Machine-learning estimates for known or invented materials

When the NbCrN/SiGe(110) contact is calculated with ML-r2SCAN, the interfacial energy γ is 0.62 J m⁻².

When the ditantalum boride/cadmium telluride (001) contact is calculated with ML-r2SCAN, the interfacial energy γ is 1.42 J m⁻².

When the HfGa$_{2}$/silicon(001) contact, with interfacial B is calculated with ML-r2SCAN, the interfacial energy γ is 1.01 J m⁻².

We ran ML-r2SCAN on the LaIr$_{2}$/SiGe(110) contact and found that its interfacial energy γ is -0.06 J m⁻².

When the PdCu/diamond(001) contact is calculated with ML-r2SCAN, the interfacial energy γ is 4.18 J m⁻².

We ran ML-r2SCAN on Ca2N on 6H-SiC(0001) and found that its interfacial energy γ is 1.15 J m⁻².

We ran ML-r2SCAN on the AuIn$_{2}$/germanium(001) contact and found that its interfacial energy γ is 0.75 J m⁻².

We ran ML-r2SCAN on Hf2Cu on 3C-SiC(110) and found that its interfacial energy γ is 1.22 J m⁻².

We ran ML-r2SCAN on the NbIr/cadmium telluride (110) contact and found that its interfacial energy γ is 1.17 J m⁻².

We ran ML-r2SCAN on ErSi on α-Ga2O3(0001) and found that its interfacial energy γ is -5.20 J m⁻².

We ran ML-r2SCAN on the barium monogermanide/α-Ga$_{2}$O$_{3}$(11-20) contact and found that its interfacial energy γ is -2.23 J m⁻².

When the vanadium phosphide/AlGaSb$_{2}$(110) contact is calculated with ML-r2SCAN, the interfacial energy γ is 1.39 J m⁻².